Surrogate-model predictions

Compound & Space group & System & Method & Remark & Result \\
\hline
4H-carborundum & P6$_3$mc, no. 186 & Co-K pair (Co$_\text{Si}$–K$_\text{i}$) & surrogate DFT-HSE06 & shallow levels aren't counted & (+/0) CTL above the VBM 0.7 eV \\
ceria (CeO2) & Fm-3m & La on Ce's site next to interstitial O & ML-estimated DFT-HSE06 & shallow levels aren't counted & (+/−) CTL above the VBM 1.28 eV \\